Predictions of a model fitted to DFT (not simulated directly).

ML-r2SCAN with HSE06 band edges predicts that a vacant hafnium site in K₃Sc₃HfS₈ in R3̄m (at the defect's most favorable μ limit) (remark: further charges may be stable) has a ΔHf (EF = E_VBM + Eg/2) of 2.6 eV.